Machine-learning estimates, not calculations

Within ML-estimated HSE06, a complex of an In_Zr substitution and substitutional titanium on the zirconium sublattice in baddeleyite (ZrO2) is found to have a neutral binding energy of 0.22 eV.
Within ML-HSE06, a complex of Te on the O site and a V_O vacancy in rutile GeO2 in P42/mnm is found to have a binding energy at E_F = the valence band's top of -0.86 eV.
B on the In sublattice paired with one Ga atom in place of a host In atom at nearest-neighbour distance in zinc-blende InP was studied in ML-predicted HSE06, where its neutral-state association energy equals -0.08 eV.
Within ML-predicted HSE06, a complex of a single O vacancy and substitutional Te on the O site at nearest-neighbour separation in α-Al2O3 is found to have a binding energy evaluated at mid-gap of 1.41 eV.
Within ML-estimated HSE06, a nearest-neighbor pair of Ni at a Mg site and a C atom occupying an O site in rock-salt MgO is found to have a fixed-charge binding energy for C_O(0) + Ni_Mg(0) → C_O–Ni_Mg(0) of 1.19 eV.
A vacancy of Hf next to interstitial N in o-HfO2 in Pca21 was studied in ML-predicted HSE06, where its binding energy (positive if they attract) (v_Hf(-4) + N_i(-1) → v_Hf–N_i(-5)) equals -0.14 eV.
A complex of N at an O site and substitutional Sb on the Ti sublattice in anatase (TiO2) was studied in ML-predicted HSE06, where its binding energy in the neutral charge state equals 2.25 eV.
Within ML-HSE06, the first-neighbour pair formed by Zr occupying one Si site and the Ti_Si substitutional defect in β-Si3N4 is found to have a binding energy when E_F lies at the valence band's top of 0.09 eV.
Substitutional Mg on the Hf sublattice next to Na on the Hf site in HfZrO4 in Pc (an ordered alloy) was studied in ML-HSE06, where its binding energy for Mg_Hf(0) + Na_Hf(0) → Mg_Hf–Na_Hf(0) equals 1.47 eV.
Within ML-HSE06, a beryllium atom at an interstitial site beside a Na_Y substitution in cubic Y2O3 is found to have a complex binding energy, Na_Y(-1) + Be_i(+2) → Na_Y–Be_i(+1) of 1.22 eV.
Within ML-predicted HSE06, one Zr atom in place of a host Ti atom in the first coordination shell of Nb occupying one Ti site in tetragonal SrTiO3 is found to have a binding energy of the pair in charge state +1 of -0.11 eV.
Within ML-HSE06, a Se atom occupying a Si site paired with a Na atom at an interstitial site in silicon is found to have a complex binding energy with E_F at the valence band's top of -0.75 eV.
Sn at a Zn site beside a C_S substitution in zinc-blende ZnS in F-43m was studied in estimated HSE06, where its fixed-charge binding energy for C_S(-2) + Sn_Zn(0) → C_S–Sn_Zn(-2) equals 0.88 eV.
Within ML-estimated HSE06, In at a site normally held by Ga immediately neighbouring a single F atom replacing As in zinc-blende GaAs in F-43m is found to have a binding energy of the 0 complex of 0.62 eV.
The nearest-neighbour configuration of the Pt-on-Si substitution and substitutional C on the Si site in SiGe, ordered as zinc blende (the real alloy is random) was studied in estimated HSE06, where its stabilization energy of the pair in C_Si(0) + Pt_Si(-2) → C_Si–Pt_Si(-2) equals 0.16 eV.
A complex of Li in place of one Ga atom and a Co atom at an interstitial site in β-Ga2O3 was studied in ML-estimated HSE06, where its stabilization energy of the pair in Li_Ga(-2) + Co_i(+2) → Li_Ga–Co_i(0) equals 2.59 eV.